Output of a DFT surrogate for known or invented materials (not first-principles results)

With ML-HSE06 + SOC, we obtain for the ZnS₀.₂₅Se₀.₂₅Te₀.₅/MgSe heterojunction grown on InP(001) (remark: this method failed a lab check) a hole barrier from the first layer into the second of 1.44 eV.
With ML-HSE06 + SOC, we obtain for the InAsSb (6.25% Sb)/In₀.₂₅Al₀.₆₈₇₅Ga₀.₀₆₂₅As heterojunction grown on InP(001) (remark: this method failed a lab check) a hole barrier from the first layer into the second of 0.51 eV.
With ML-HSE06 + SOC, we obtain for the InGaAs (18.75% In)/InAlAs (12.5% In) heterojunction grown on In₀.₅₅Ga₀.₄₅As(001) (remark: this method failed a lab check) a hole barrier from the first layer into the second of 0.46 eV.
Calculations on the CdSSe (62.5% Se)/ZnTe heterojunction grown on InAs(110) with ML-HSE06 + SOC (remark: this method failed a lab check) yield a hole barrier from the first layer into the second of -0.94 eV.